Estimated by a model fitted to DFT

* Al (111) deposited on HfGeO4 (112) (scheelite structure): ML-estimated r²SCAN+rVV10 (remark: this method failed a lab check: a work of adhesion's change between two substrates) work of separation 2 J/m²
* TaRu (111) on top of V6C5 (0001): ML-estimated r²SCAN+rVV10 work of separation 5.1 J/m²